crystal  space group  system  method  remark  result
amorphous Ta2O5 on 3C-SiC  -  -  ML-r2SCAN with hybrid band edges  a learned potential made the glass; this method failed a lab check  electron barrier 1.32 eV
monoclinic Na<sub>6</sub>Si<sub>2</sub>O<sub>7</sub>  P2<sub>1</sub>/c, #14  Si monovacancy  ML-r2SCAN with HSE06 band edges  further charges may be stable  transition level above valence band (+1/0) 1.47 eV
orthorhombic AgCu<sub>2</sub>Lu<sub>3</sub>Ba<sub>3</sub>Se<sub>9</sub>  Imma, #74  (011) face  ML-r²SCAN  -  surface energy 0.52 J/m²
CrSi on β-Ga2O3(010)  -  -  ML-r2SCAN with HSE06 band edges  this method failed a lab check  electron barrier 0.51 eV
film of largely disordered Be<sub>3</sub>Ni on amorphous ZrO<sub>2</sub>, with 2 O/nm² at the interface  -  -  ML-r²SCAN  a learned potential made the glass; this method failed a lab check  effective work function 3.69 eV
monoclinic CdMg<sub>2</sub>S<sub>3</sub>  Cc, #9  temperature: 300  ML-r²SCAN  -  mean lattice thermal conductivity with one isotope of each element at 300 K by the Boltzmann equation in r2SCAN 8.0 W/(m K)
tetragonal Sn<sub>2</sub>RuNiNb<sub>2</sub>  I-42d, #122  Al substituting for Sn, at the allowed chemical potentials that minimize its formation energy  ML-r2SCAN with HSE06 band edges  further charges may be stable  formation energy with Fermi level in mid gap 1.07 eV
Au  Fm-3m  dilute Rh solute  ML-r²SCAN  -  heat of solution from its element 0.53 eV